Rough figures, taken from calculations and perturbed at random

approximate r2SCAN predicts that Cu(i) in charge state +1 in monoclinic ZrO2 has a migration energy (within the (1 0 0) plane) of 2.21 eV. approximate HSE06 gives Ga substituting for Si paired with Ga substituting for Si at nearest-neighbour distance in 4H-SiC a binding energy (Fermi level at the conduction band's bottom) of -0.73 eV. approximate HSE06 predicts that an interstitial O atom immediately neighbouring a single H interstitial in bixbyite In2O3 has a E(+1/-1) − E_VBM of 1.9 eV. approximate HSE06 predicts that a vacant oxygen site beside a vacant hafnium site in m-HfO2 (remark: v_Hf(-4) may not be converged) has a binding energy for v_Hf(-4) + v_O(+2) → v_Hf–v_O(-2) of 3.34 eV. approximate HSE06 gives a nearest-neighbor pair of the Zn vacancy and a Cu_Zn substitution in wurtzite ZnO a binding energy associated with Cu_Zn(0) + v_Zn(+1) → Cu_Zn–v_Zn(+1) of 0.47 eV. approximate HSE06 predicts that a nearest-neighbor pair of substitutional lanthanum on the hafnium sublattice and a F_O substitution in HfZrO4 (space group Pc) (an ordered alloy) has a ε(+1/0) referenced to the valence band edge of 0.68 eV. approximate r2SCAN predicts that Ru migration by the interstitial mechanism in GaN (space group P63mc) (wurtzite, charge +2) (remark: At the highest saddle the closed shell isn't the lowest electronic state; If the spin changes on the way, to 2 unpaired electrons, the barrier in r2SCAN could be as low as 2.25 eV; If the spin changes on the way, to 2 unpaired electrons, the barrier in HSE06 could be as low as 2.46 eV) has a migration enthalpy (within the (0 0 1) plane) of 2.89 eV. approximate HSE06 gives a C_N substitution in beta-Si3N4 a E(0/-1) − E_VBM of 2.35 eV.